These calculated values have been blurred a little, so none is exact

Within approximate HSE06, substitutional F on the O sublattice in θ-Al2O3 (space group C2/m) is found to have a thermodynamic charge transition level (+1/-1) from the valence band of 6.63 eV.
Within approximate HSE06, the 1NN complex of one N atom in place of a host B atom with one Mg atom in place of a host B atom in hexagonal BN is found to have a transition level above valence band (0/-1) of 3.53 eV.
Within approximate HSE06, F at a site normally held by O adjacent to a vacant Be site in wurtzite BeO is found to have a 0/-1 level relative to the VBM of 2.3 eV.
Within approximate HSE06, the 1NN complex of H at an interstitial site with a vacancy on the Zr sublattice in Hf0.5Zr0.5O2 in hafnia's polar orthorhombic form, with Hf and Zr in alternate (001) planes (remark: v_Zr–H_i(-5) may not be converged) is found to have a position of the -3/-5 level above the VBM of 4.83 eV.
Within approximate HSE06, Sn on the Hf site beside a N_O substitution in baddeleyite-type HfO2 is found to have a transition level above valence band (+2/+1) of 1.55 eV.
Within approximate HSE06, F substituting for O adjacent to Al on the Sc sublattice in bixbyite Sc2O3 is found to have a transition level above valence band (+1/0) of 5.44 eV.
Substitutional N on the O site and Y at a site normally held by La side by side in hexagonal La2O3 was studied in approximate HSE06 (remark: the host may rearrange around N_O–Y_La(+5); N_O–Y_La(+5) may not be converged; the host may rearrange around N_O–Y_La(+4)), where its (+5/+4) level measured from the valence band maximum equals 1.34 eV.
N on O's site next to a vacancy of Y in cubic Y2O3 (space group Ia-3) was studied in approximate HSE06, where its +4/+2 charge-state transition energy above the VBM equals 0.78 eV.
The Al_Si-Cl_C pair in 4H-SiC (space group P63mc) was studied in approximate HSE06, where its thermodynamic 0/-1 level above the valence band equals 3.05 eV.
Y at a site normally held by Zr immediately neighbouring the Si-on-Zr substitution in monoclinic ZrO2 was studied in approximate HSE06 (remark: the host may rearrange around Si_Zr–Y_Zr(+1)), where its energy of the +1/0 transition above the valence band top equals 0.78 eV.